# Machine-learning estimates (not first-principles results)

formula & space group & system & theory & remark & result \\
\hline
Sr$_3$Pd$_2$Sn$_3$ intermetallic & C2/m, no. 12 & - & ML-r²SCAN & - & plasma frequency 3.49 eV \\
Na$_2$ZnGeO$_4$ & Pc, no. 7 & - & ML-r2SCAN+rVV10 & - & mean lattice thermal conductivity with one isotope of each element at 300 K by the Boltzmann equation in r2SCAN 6.6 W/(m K) \\
Pt$_3$Sn(111) coating on TeO$_2$(101) & - & - & ML-r2SCAN+rVV10 with HSE06 band edges & - & electron barrier 1.89 eV \\
S(100) slab & C2/c, no. 15 & - & ML-r2SCAN+rVV10 & - & surface energy 0.11 J/m2 \\
TaNi$_3$(100) deposited on YOF(0001) & - & - & ML-r2SCAN+rVV10 & this method failed a lab check & work of separation 0.72 J/m² \\
Pd(001) coating on Sr-terminated SrHfO$_3$(010) & - & - & ML-r2SCAN+rVV10 with HSE06 band edges & - & electron barrier 3.06 eV \\
Y6Ta3C6S2Br & P63/mmc & (0001) surface & ML-r²SCAN & - & work function 3.96 eV \\
MoO$_2$ (molybdenum oxide) & P6$_3$/mmc, no. 194 & point defect N$_\text{O}$, growth conditions most conducive to defect formation & ML-r2SCAN+rVV10 with HSE06 band edges & further charges may be stable & formation energy with Fermi level in mid gap 1.06 eV \\
Ga$_2$Ti$_2$Sn$_2$O$_9$ (gallium titanium tin oxide) & P2$_1$, no. 4 & - & ML-r²SCAN & - & predicted band gap 1.97 eV \\
Cs2CaPu3O12 & P-1 & at 300 K & ML-r2SCAN+U & - & isotopically pure lattice thermal conductivity 1.36 W/(m K) \\
In(101) on GeO2(0001) (quartz structure) & - & - & ML-r2SCAN+rVV10 & this method failed a lab check & work of separation 0.31 J/m² \\
BL Mn$_2$S & - & - & ML-r2SCAN+rVV10 & this method failed a lab check & work of separation 0.439 J/m² \\